ML-RPBE predicts that the (210) CuInS surface (Pnma) has a DFT-RPBE adsorption energy E_ads of N of 1.89 eV.

an ML model of the study of adsorption in HSE06 (starting from r2SCAN's structures) predicts that the (100) ZnRa₃O₄ surface (I4/mmm) has an E_ad of H using HSE06 of -0.15 eV.

an ML model of the study of adsorption in HSE06 (starting from r2SCAN's structures) gives the (110) Cu₃La surface (Pm3̄m) an E_ad of S using HSE06 of -2.78 eV.

ML-RPBE gives the (201) ZrTe₂O₈ surface (P2₁3) a ΔE_OH* (RPBE) of 0.65 eV.

ML-RPBE predicts that the (121) Ga₂TiSiO₆F₂ surface (P4₂/m) has a DFT-RPBE adsorption energy E_ads of O of 2.98 eV.

ML-r²SCAN gives the (10-13) surface of Hf5Al4 (P63/mcm) an E_ad of H using r²SCAN of -1.29 eV.

ML-BEEF-vdW, on RPBE's structures gives the (100) Sn₃Ru surface (Cmce) an energy of adsorption E_ad of sulfur at the BEEF-vdW level of -0.43 eV.

ML-RPBE predicts that the (011̄2) TaY₂C₂ surface (P3̄m1) has a ΔE_NH₂* (RPBE) of -1.44 eV.